Estimates, from a fitted model

# ML-estimated fundamental gap [eV]; ML-estimated thermal conductivity [W/(m K)]; ML-estimated volume modulus [GPa]; ML-estimated enthalpy of formation [eV per atom]; ML-estimated volume per atom [Å³/atom]
MnCr0.6Fe1.4O4 (manganese chromium iron oxide): 1.5 6.2 162 -1.98 10.8
Ba0.07TiPb0.93O3 (barium titanium lead oxide): 3.6 2.3 76 -2.57 12.9
CsBaBrCl2: 7.0 0.73 21.0 -2.62 36
Rb2HgI4 (rubidium mercury iodide): 2.9 0.42 9.5 -1.13 46
AsCeOS2: 1.5 1.0 61 -1.85 20
CeLuSe3 (cerium lutetium selenide): 1.1 1.0 70 -2.11 26
Sb3ClO4: 3.1 1.6 29.6 -1.41 18.4
RbInW2O6 (rubidium indium tungsten oxide): 1.3 3.9 124 -2.04 13.9
Ba0.9Sr0.1ReH9: 3.5 2.1 24.1 -0.24 10.4
CdCu3(SeCl2)2: 2.1 1.0 36.3 -0.70 22
Sc2Zr3CuO10 (scandium zirconium copper oxide): 3.0 3.3 154 -3.42 11.9
Bi13Rb9Te24: 0.51 0.68 27.8 -0.52 38
rhombohedral CaHf(NdSe3)2 (R-3): 1.2 1.1 61 -1.98 26
Nd0.05La2.95AlCuSe7: 2.0 0.79 56 -1.75 25
AsSeBr: 2.0 1.3 17.0 -0.30 27
Cs2CdSe2: 3.1 0.63 18.2 -1.19 38
CsErO2: 4.7 2.1 88 -3.00 18.2
cubic GaAs0.96Bi0.04 (F-43m): 1.1 16 73 -0.39 23
YScSO6: 6.1 4.2 123 -3.01 12.0
Sn0.84Ta0.16O2 (tin tantalum oxide): 4.1 20 209 -2.17 11.8
Be2EuSb2 (beryllium europium antimonide): 0.59 6.6 51 -0.50 23
Sr0.98Ca0.02Zn2Sb2: 0.21 1.9 48.0 -0.56 27
CI3.99Pd0.01: 2.0 1.2 9.0 0.37 38
orthorhombic Cs2HfPd3S6 (cesium hafnium palladium sulfide) (Fmmm): 1.4 1.3 25.0 -1.06 26
CInTe3O8: 3.8 1.2 39.3 -1.29 14.5
Eu0.16Pr3.84PClO8: 4.8 1.6 108 -3.50 15.6
orthorhombic CsAs2I3O13 (Ima2): 3.9 1.1 30.0 -0.89 16.5
Li2GeTeCl6O27: 5.1 1.8 20.6 -0.44 13.9
Mn0.06Co0.94CO3: 3.8 4.8 125 -1.52 9.5
Cu0.5Zn0.5MoO4 (copper zinc molybdenum oxide): 2.2 2.1 88 -1.76 13.3
ZnTe0.25S0.75: 2.9 5.6 73 -0.91 22
Sn(WO4)2: 4.0 4.5 71 -2.11 17.0